In place of calculations or measurements, all entries below give a machine-learned model's estimate of what the named method would yield. Some random noise has been added.

The interfacial segregation energy (energy at the preferred interface site, taking the semiconductor interior as zero) obtained with ML-r2SCAN for Sb on the Ge sublattice where Al0.8Y0.2O1.5 meets Ge(100) (remark: an idealized interface; a learned potential made the glass) is about 0.2 eV.
The interface segregation energy (referenced to the dopant inside the semiconductor, negative if the best interface site attracts it) for Te substituting for Ge at the interface of Ge(100) with an overlayer of Al0.8Y0.2O1.5 (remark: an idealized interface; a learned potential made the glass), according to ML-r2SCAN, is about -1.3 eV.
Note on substitutional As at an interface site in the TiC/Ge(111) stack (remark: an idealized interface): interface segregation energy (lowest-energy interface site minus semiconductor bulk site) with ML-r2SCAN is -1.5 eV.
Turning to an interstitial S atom at the interface that Si(100) forms with Sc0.8Y0.2O1.5 (remark: an idealized interface; a learned potential made the glass), the ML-r2SCAN segregation energy (final minus initial energy as the dopant leaves the semiconductor interior for the best interface site) amounts to -2.28 eV.
In the ML-r2SCAN description of Mo at an interstitial site at the interface of Si(110) with an overlayer of Be5Au (remark: an idealized interface), the interface segregation energy is -1.0 eV.
ML-r2SCAN puts the segregation energy for Bi on a host lattice site at the interface of Ge(100) with an overlayer of TaC (remark: an idealized interface) at -0.8 eV.
For interstitial Co at the plane of contact between Pt and Ge(110) (remark: an idealized interface), the ML-r2SCAN dopant segregation energy (positive if the dopant prefers the semiconductor interior to every interface site) is about -1.8 eV.
Using ML-r2SCAN, we find that the segregation energy (minimum dopant energy over interface sites minus its energy within the semiconductor) for one Mo atom in an interstitial position at the plane of contact between CuAl (relaxed from COD 9017528) and Si(100) (remark: an idealized interface) is -2.3 eV.
For a system consisting of an interface between Mo3Ga and Si(110) containing interstitial Ti (remark: an idealized interface), the ML-r2SCAN interfacial segregation energy (energy at the preferred interface site, taking the semiconductor interior as zero) is about -1.55 eV.
System: the Pd2Ga (relaxed from COD 8102983)/Si(110) interface with interstitial W (remark: an idealized interface); functional: ML-r2SCAN; segregation energy (negative when the best interface site is more stable than a site inside the semiconductor): -2.1 eV.
For the HfIr3/Si(100) heterointerface hosting a single Na interstitial (remark: an idealized interface), the segregation energy (negative when the best interface site is more stable than a site inside the semiconductor) expected from ML-r2SCAN is -2.04 eV.
[ML-r2SCAN] The segregation energy per dopant atom for a substitutional Al atom at the boundary between Si(100) and a film of WB (remark: an idealized interface) is about -1.4 eV.
